{"compound": "amorphous SiO₂/HfO₂ with a mixed-oxide dipole layer (50% In, 50% Nd)", "method": "ML-DFT (r2SCAN)", "remark": "a learned potential made the glass; this method failed a lab check; the HfO2 is largely crystalline", "threshold shift [V]": -0.383}
{"compound": "amorphous Hf₀.₅₁Al₀.₃₈Y₀.₁₁O₁.₇₆", "method": "ML-r2SCAN+rVV10", "remark": "a learned potential made the glass", "density [g/cm³]": 7.07}
{"compound": "Co(0001) on SrF2(111) (fluorite structure)", "method": "ML-r2SCAN+rVV10 with HSE06 band edges", "electron barrier [eV]": 3.45}
{"compound": "triclinic C₆H₁₆Cu₂N₂O₁₂", "space_group": "P-1", "method": "ML-r2SCAN+rVV10", "estimated band gap [eV]": 1.69}
{"compound": "monoclinic K₃EuAs₂O₈", "space_group": "P2₁/m", "method": "ML-DFT (r2SCAN)", "hole mass [m_e]": 13.3}
{"compound": "InAs₀.₉₃₇₅Sb₀.₀₆₂₅/In₀.₈₇₅Al₀.₁₂₅As₀.₈₁₂₅Sb₀.₁₈₇₅ heterojunction on a (001) In₀.₃₇₅Al₀.₆₂₅As substrate", "method": "ML-HSE06 + spin-orbit coupling", "remark": "this method failed a lab check", "electron barrier from the first layer into the second [eV]": 0.23}
{"compound": "Cd(0001)/LaInO₃(001)", "method": "ML-r2SCAN+rVV10", "remark": "this method failed a lab check", "work of separation [J/m²]": 0.77}
{"compound": "orthorhombic AgSe₂", "space_group": "Pnnm", "method": "ML-DFT (r2SCAN)", "plasma frequency [eV]": 4.64}